ML-DFT (r2SCAN) predicts that a (11-1)-oriented BaAg2RuF8 surface in P2/m, no. 10 (from the bulk band edges) has an IP of 6.03 eV.
ML-r2SCAN+rVV10 predicts that a (001)-oriented In3Bi9Sb4O24 surface in C2/c, no. 15 (from the bulk band edges) has an IP of 5.19 eV.
ML-hybrid DFT (HSE06) gives a (01-12)-oriented Y6PoO12 surface in R-3, no. 148 (from the bulk band edges) an IP of 6.17 eV.
ML-DFT (r2SCAN) gives a (100)-oriented silicon tetrafluoride surface in F-43m, no. 216 (from the bulk band edges) an IP of 10.83 eV.
ML-DFT (r2SCAN) gives a (101)-oriented CdGa2GeAs4 surface in I-42m, no. 121 (from the bulk band edges) an IP of 4.82 eV.
ML-DFT (r2SCAN) predicts that the (01-15) surface of Ba3CaLu3O3F11 in R-3 (from the bulk band edges) has an IP of 6.42 eV.
ML-DFT (r2SCAN) gives the (102) surface of ZnBeO2 in I-42d (from the bulk band edges) an IP of 6.70 eV.
ML-DFT (r2SCAN) predicts that a (010)-oriented Ba3BeGeN4 surface in Pnna, no. 52 (from the bulk band edges) has an IP of 1.81 eV.
ML-r2SCAN+rVV10 gives a (310)-oriented Ca3AsCl3 surface in I4_132, no. 214 (from the bulk band edges) an IP of 4.51 eV.
ML-DFT (r2SCAN) gives a (001)-oriented LiAc2HO3 surface in Immm, no. 71 (from the bulk band edges) an IP of 3.97 eV.
ML-hybrid DFT (HSE06) gives the (210) surface of LiF in Fm-3m (from the bulk band edges) an IP of 9.28 eV.
ML-hybrid DFT (HSE06) predicts that a (10-1)-oriented Ba4CoFeN4 surface in P2_1/m, no. 11 (from the bulk band edges) has an IP of 2.19 eV.